Source of all values: a machine-learned model estimating the named method's output, not calculations or measurements. Some random noise has been added.

We consider the complex formed by Ru at an interstitial site and Ni at an interstitial site in zinc-blende SiGe (modeled as an ordered alloy), for which the estimated HSE06 binding energy (positive if they attract) (between neutral defects) is 0.60 eV.
Estimated HSE06 predicts the binding energy E_b (positive means attraction) for neutral pair from neutral constituents for the (Mn_i–Fe_i) defect complex in zincblende Si0.5Ge0.5 (ordered alloy) to be 1.2 eV.
For a sulfur interstitial paired with a sodium interstitial in zinc-blende Si0.5Ge0.5 (F-43m, an ordered alloy), we find the estimated HSE06 E_bind (neutral defects, positive means attraction) to be about 0.58 eV.
In the case of the O_i–Bi_Si pair in Si, the Eb (positive if bound) for neutral pair from neutral constituents from estimated HSE06 is 0.3 eV.
The estimated HSE06 functional places the binding energy (neutral defects, positive = bound) for the F-Nb pair (FSi–NbSi) in Si at about 2.4 eV.
We consider a sulfur–selenium defect pair (SSi–SeGe) in zinc-blende SiGe (F-43m, cubic, ordered alloy), for which the estimated HSE06 pairing energy (positive means attraction) for neutral defects is 1.91 eV.
Note on a Mn-on-Ge substitution next to a Cd-on-Ge substitution in zincblende Si0.5Ge0.5 (long-range-ordered alloy): binding energy (neutral defects, positive if bound) with estimated HSE06 is 1.1 eV.
